Rough figures, taken from calculations and perturbed at random

approximate HSE06 gives S on C's site next to Si on C's site in C (Fd-3m) a transition level ε(+/0) measured down from the CBM of 1.89 eV.